Output of a DFT surrogate for materials that may not exist (not simulated directly):

When trigonal InTeI (No. 156) is calculated with ML-r²SCAN+rVV10, the m_e* is 0.41 m0.
When orthorhombic NpLi2SbF12 (No. 44) is calculated with ML-r2SCAN meta-GGA, the m_e* is 28 m0.
We ran ML-r2SCAN meta-GGA on monoclinic rubidium magnesium aluminum phosphide RbMgAlP2 (No. 13) (temperature: 300) and found that its directionally averaged lattice thermal conductivity κ_l at 300 K for a monoisotopic composition (Peierls–Boltzmann equation, r2SCAN) is 4.1 W/mK.
We ran ML-r2SCAN meta-GGA on monoclinic cesium palladium fluoride CsPdF5 (No. 15) and found that its predicted electronic band gap is 1.14 eV.